Estimated by a model fitted to DFT

At the ML-estimated HSE06 hybrid DFT level, a Re<sub>W</sub>-F<sub>Se</sub> pair in 2H-tungsten(IV) selenide (remark: shallow levels aren't counted) shows a donor ionization energy (+1/0) of 0.86 eV.
At the estimated HSE06 hybrid DFT level, a Hf<sub>Ga</sub>-C<sub>Ga</sub> pair in wurtzite gallium mononitride (P6<sub>3</sub>mc) shows a pair binding energy for E<sub>F</sub> = E<sub>v</sub> + E<sub>g</sub>/2 (positive = bound) of 0.04 eV.